Estimates, from a fitted model

Columns: ML-estimated stiffness coefficient C44 [gigapascals]; ML-estimated melting temperature [kelvin]; ML-estimated Debye temperature [K]; ML-estimated atomic volume Ω [Å³/atom]; ML-estimated isotropic shear modulus [GPa]
indium nitride In2N: 26.8 945 260 18.30 37
Ce0.02Gd0.98 intermetallic: 21.5 1508 180 33.3 22
BaDyCuGaO5: 57 1830 400 12.92 67
Al0.25In0.75 intermetallic: 8.1 490 150 23.8 9
NaSiSbS4: 14.2 862 230 24.1 12
Mg0.91Li0.09 intermetallic: 19.2 821 400 22.9 20
PZn2: 36.1 1072 330 18.10 36
Ge2Os (I4/mcm, no. 140): 98 1527 370 15.52 100
TaNbV intermetallic: 44.2 2278 270 16.82 49
LiCaPS4: 19.3 1105 320 21.5 18
lithium ytterbium arsenide LiYb8As2: 22.7 1143 160 30.4 19
Rb3Cr2HO8: 9.4 864 230 17.09 10
Zn2Ge: 39.9 789 320 17.98 36
Ag0.94Au0.06 intermetallic: 46.5 1179 220 17.05 32
BaBrCl (barium chlorobromide): 13.6 1115 200 31.3 15
Ga6Ni11: 80 1282 370 11.74 62
AlSe (aluminium monoselenide): 9.1 1375 240 24.3 18
Sb0.03Te2.97Pd13: 42.1 1283 200 15.92 28
Rb2SeBr6: 9.4 875 140 32.4 7.7
VCoAu intermetallic: 99 1517 330 13.65 76
Y2Te3 (diyttrium tritelluride): 25.0 1798 210 33.5 22
NaCBr5: 4.72 357 130 30.2 4.5
scandium bismuth selenide ScBiSe2: 14.0 1420 190 26.4 21
Ca0.99Mn0.01O2H2 (P-3m1): 11.4 1010 410 10.84 21